{"compound": "interface of KTa0.5Nb0.5O3 with SrHfO3 (substrate: KNbO3(001))", "method": "an ML model of a dielectric-dependent hybrid + SOC", "remark": "this method failed a lab check", "valence band offset (KTa0.5Nb0.5O3 relative to SrHfO3) [eV]": 0.31}
{"compound": "RbKMgCl4", "space_group": "P21/c", "method": "ML-r2SCAN", "high-frequency dielectric constant ε∞ (r2SCAN)": 2.36}
{"compound": "SrPbHg6Hf8O24", "space_group": "R-3, #148", "method": "ML-r2SCAN", "ΔEf [eV per atom]": -2.60}
{"compound": "SrCuScS3", "space_group": "P21/m, #11", "method": "ML-r²SCAN+rVV10", "effective mass of a hole (m*h) [m_e]": 1.10}
{"compound": "Li3Nd(AsO4)2", "space_group": "P3m1", "method": "ML-r2SCAN", "effective mass of a hole (m*h) [m_e]": 4.7}
{"compound": "CsCaAlF6", "space_group": "Imma", "system": "(120) surface", "method": "ML-r2SCAN", "E_ads(S) from r2SCAN [eV]": 0.86}
{"compound": "interface of SrHfO3 with Ba0.5Pb0.5SnO3 (substrate: PbHf0.75Sn0.25O3(001))", "method": "an ML model of a dielectric-dependent hybrid + SOC", "remark": "this method failed a lab check", "conduction band offset (Ba0.5Pb0.5SnO3 relative to SrHfO3) [eV]": -2.99}
{"compound": "a-Si20.3Hf12.3Ga2.5O57.2N7.8", "method": "ML-r²SCAN with HSE06's shift", "remark": "a learned potential made the glass; this method failed a lab check", "predicted optical band gap (Tauc) [eV]": 5.06}
{"compound": "Mo3ON3", "space_group": "I-43m, #217", "method": "ML-r2SCAN", "shear modulus μ [GPa]": 123}
{"compound": "amorphous SiO2/HfO2 with an oxide layer of 50% Nb and 50% Sc, at 10.9×10¹⁴ cations/cm²", "method": "ML-r2SCAN", "remark": "a learned potential made the glass; this method failed a lab check; the HfO2 is largely crystalline", "Vth shift [V]": -0.110}
{"compound": "Sc4Al5Ge5Pt6", "space_group": "Ibam, #72", "method": "ML-r2SCAN", "shear modulus μ [GPa]": 53}
{"compound": "Mg3RhCo(130)", "space_group": "Cmcm, #63", "method": "ML-PBEsol", "E_surf [J/m^2]": 1.23}
{"compound": "Na2MnGeSe4", "space_group": "I-4", "method": "ML-HSE06", "electronic dielectric constant": 4.74}
{"compound": "TaMoN", "space_group": "P4/nmm, #129", "system": "Vac_{N} migration, path: the easiest", "method": "ML-r²SCAN on a learned potential's paths", "diffusion barrier [eV]": 3.13}
{"compound": "interface of LaIn0.5Y0.5O3 with KNbO3 (substrate: SrHfO3(001))", "method": "an ML model of a dielectric-dependent hybrid + SOC", "remark": "this method failed a lab check", "conduction band offset (KNbO3 relative to LaIn0.5Y0.5O3) [eV]": -3.26}
{"compound": "a-Al2O3 with a Sn3Re metal gate, with 7 O/nm² at the interface", "method": "ML-r2SCAN", "remark": "a learned potential made the glass", "work of separation W_sep without relaxation [J/m^2]": 1.80}
{"compound": "GaAs/Si0.5Ge0.46875Sn0.03125 on Ge(110)", "method": "ML-HSE06 + SOC", "remark": "this method failed a lab check", "valence band offset (GaAs relative to Si0.5Ge0.46875Sn0.03125) [eV]": -0.26}
{"compound": "TiN(001) bonded to MgAl2O4(001)", "method": "ML-r²SCAN+rVV10", "remark": "this method failed a lab check", "work of separation (WoS) [J/m^2]": 1.03}
{"compound": "a-Ti-Te-P-O (cation ratio Ti:Te:P = 79:17:4)", "method": "ML-r2SCAN", "remark": "a learned potential made the glass", "static dielectric constant": 26.4}
{"compound": "Ce2NiRu", "space_group": "P21/c, #14", "method": "ML-r2SCAN", "shear modulus μ [GPa]": 19.5}
{"compound": "Fm-3m KI(110) on P-4m2 CdZnTe2(100) [zincblende (110)], fit 3", "method": "ML-r²SCAN+rVV10 with HSE06 band edges", "valence band offset (KI relative to CdZnTe2) [eV]": -1.76}
{"compound": "CaPdPtSi2", "space_group": "I-4m2, #119", "method": "ML-r2SCAN", "Drude plasma frequency [eV]": 5.26}
{"compound": "a-Zr-Ge-Si-Se (21 at.% Ge, 11 at.% Si and 4 at.% Se, balance Zr)", "method": "ML-r2SCAN", "remark": "a learned potential made the glass", "static dielectric constant": 18.1}
{"compound": "Mn6Ti8O25", "space_group": "Pm-3m, #221", "method": "ML-HSE06", "predicted Eg [eV]": 2.85}